Estimates for ideal, clean interfaces

crystal & method & remark & result \\
\hline
cubic CsPbF3(110) on trigonal SiO2(01-11) & surrogate r2SCAN+rVV10 & - & work of interfacial separation 1.97 J m-2 \\
TiAl-terminated Ti3AlC(111) covered by Pb(001) & surrogate r2SCAN+rVV10 & this method has passed no lab check, and failed one on pairs that react & work of separation (WoS) 1.98 J m-2 \\
orthorhombic Fe3Al2Si4(010) on cubic GaAs(110) & surrogate r2SCAN+rVV10 & this method failed a lab check: work of separation & work of interfacial separation 1.86 J m-2 \\
cubic Ni(111) on hexagonal MoP(10-10) & surrogate r2SCAN+rVV10 & - & work of interfacial separation 4.19 J m-2 \\